Example 2.3. PrCrSb3 has an ML-estimated incompressibility of 68 GPa.

Key facts about BaCe0.94Y0.06O2.925
• ML-estimated bulk modulus K: 110 GPa

EuO12 features an ML-estimated bulk modulus B of 17 GPa.

fwiw the ML-estimated bulk modulus K of CrGeS3 is 42.2 GPa

Summary
LaV13
ML-estimated bulk modulus B: 124 GPa

This thesis concerns CoPd2Te2 (No. 11), which has an ML-estimated incompressibility of 59 GPa.

Example 2.3. HoV has an ML-estimated compression modulus of 68 gigapascals.

Here, KGaCO4 has an ML-estimated polycrystalline bulk modulus of 32 GPa.